compound & space group & method & high-frequency dielectric constant \\
\hline
Sr3SbBr3 & Fdd2 & ML-DFT (r2SCAN) & 4.47 \\
ZnMoO4 (zinc molybdate) & Cmcm & ML-r2SCAN+U and HSE06 & 3.65 \\
Zr9LaRb7F46 & R-3 & ML-hybrid DFT (HSE06) & 2.28 \\
ordered CsMg0.5Zn0.5PO4 & P1 & ML-hybrid DFT (HSE06) & 2.42 \\